Values estimated by a neural network for known or invented materials:

Pb3Ba3Br4Cl2F6 (P-1) / ML-HSE06 / optical permittivity ε_opt 3.46
Li3TlCl6 (R3), (0001) surface, from the bulk band edges / ML-HSE06 / ionization potential 8.98 eV
ML BiOI contacted by In(001) / ML-r²SCAN+rVV10 / energy per unit area to separate the interface into unrelaxed slabs 0.30 J m⁻²
Fm-3m KCl(110) on P42/mnm MgSb2O6(100) / ML-r²SCAN+rVV10 with HSE06 band edges / valence band offset (KCl relative to MgSb2O6) -0.03 eV
ZnNi3Mg4 (I4/mmm) / ML-r2SCAN / free-carrier plasma frequency 5.80 eV
monolayer TiS3 on Fe(110) / ML-r²SCAN+rVV10 with HSE06 band edges (remark: this method failed a lab check) / ΦBn 0.06 eV
AlAs0.1875Sb0.8125/In0.1875Ga0.8125As0.125Sb0.875 on InP(001) / ML-HSE06 with spin–orbit coupling (remark: this method failed a lab check) / conduction band offset (In0.1875Ga0.8125As0.125Sb0.875 relative to AlAs0.1875Sb0.8125) -0.19 eV
a-Hf24Ge27Te49 / ML-r²SCAN with HSE06's shift (remark: a learned potential made the glass; this method failed a lab check) / predicted Tauc gap 1.14 eV
MgCdSe2O6 (P21/c) / ML-r2SCAN / hole effective mass 4.0 mₑ
Ni2CuGe3O9 (R3m) / ML-r²SCAN+U+rVV10 / average electron effective mass 4.8 mₑ
Ni12Ga3Cr (P4/mmm) / ML-r2SCAN / formation energy from the elements -0.19 eV/atom
ZnRhNiHf (I-4m2) / ML-r2SCAN / predicted VBM–CBM gap 0.00 eV
Bi4Ru2YLa (Immm) / ML-r2SCAN / free-carrier plasma frequency 3.02 eV
Pt3Pd12IrSb16 (P-3m1) / ML-r2SCAN / shear modulus of elasticity 31.9 GPa
WTa2C (P63/mmc) / ML-PBEsol with spin–orbit coupling / ρ(300 K) 20.4 micro-ohm cm
AuRuIrZnMn12(301) surface (P4/mmm) / ML-r2SCAN / specific surface energy 1.78 J m⁻²
a-HfO2 covered by crystalline NbRe, interfacial oxygen 7 nm⁻² / ML-r2SCAN (remark: a learned potential made the glass; this method failed a lab check) / effective work function 4.32 eV
CuFe4Y (F-43m) / ML-r2SCAN / free-carrier plasma frequency 3.45 eV
a-(TiO2)0.802(Ga2O3)0.198 / ML-r²SCAN+rVV10 (remark: a learned potential made the glass) / dens. 4.26 g/cm3
InTlK2Br6 (Fm-3m) / ML-r²SCAN+rVV10 / average electron effective mass 0.41 mₑ
Mg(0001) coating on CeO2(111) (fluorite structure) / ML-r²SCAN+rVV10 (remark: this method failed a lab check) / interfacial work of separation 1.69 J m⁻²
Pd3Cu(0001) surface (P63/mmc) / ML-r2SCAN / specific surface energy 1.47 J m⁻²
YZrTaN4 (Pnma) / ML-r2SCAN / static εr 45.2
a-Ge10Se90 (at.%) / ML-r²SCAN+D3 (remark: a learned potential made the glass) / formation energy E_f 0.01 eV/atom